Estimates, from a fitted model

# ML-estimated lattice parameter c [Å]; ML-estimated melting point T_m [kelvins]
Tb2Hf3Ag9As7 (P-6) = 4.476 1466
Sr₂BeO₂Cu₂Te₂ (No. 139) = 17.68 1436
EuGa₃(YO₃)₄ (No. 155) = 9.84 2110
Dy(SiPd)2 (I4/mmm) = 9.84 1875
Hf₂Mn₂In (No. 136) = 4.786 1670
NaK₂GaF₆ (No. 166) = 13.57 1229
V₀.₅₂Ta₀.₄₈B₂ (No. 191) = 3.372 3069
Ce₃Fe₀.₁Ga₁.₂₈Al₀.₃₂S₇ (No. 173) = 7.45 1650
LaCoNi₄ (No. 191) = 4.266 1500
PrMgZn (No. 189) = 4.635 1011